Estimates, from a fitted model

For each compound: ML-estimated fundamental gap [electron-volts]; ML-estimated melting point [K]; ML-estimated Debye temperature θ_D [K]
LiBi3Sr0.99Ba0.01S6: 1.0 1139 220
Nb2Tl4Te11: 0.57 837 120
P4_2/mcm Cs2TiCu2S4: 2.3 1362 240
In0.85Ga0.15As0.9Sb0.1: 0.42 1086 250
RbCeZnS3: 2.6 1513 230
Mg0.27Mn0.73GeN2: 2.7 1681 550
TlAg4AuS4: 1.2 850 140
Sn0.42Ca0.58Se: 1.3 1365 240
Ag1.94Li0.06S: 1.3 1040 160
Ru0.99Ir0.01Se2: 0.9 1753 400
P-1 K0.05Na0.95V3Te2O12: 2.6 972 340
BaLa2Te0.3Ti2.7O10: 3.4 1858 440
La1.5Y0.5Se3: 1.4 1862 240
La2PCoO6: 2.5 1858 430
TbH6C5O7: 5.0 630 340
Ge0.92Sn0.08S: 1.5 824 260
BClO: 7.8 379 240
Ni2Si0.4C0.6O4: 4.1 1628 590
K2CdSi3Se8: 2.8 939 180
C2/m NdOI: 4.4 1680 200
TiCo0.7Ni0.3O3: 2.2 1751 570
CsBi4Ru3O12: 0.48 1284 280
Yb2Te2W2O13: 3.5 1492 320
NaCdSb: 0.50 933 180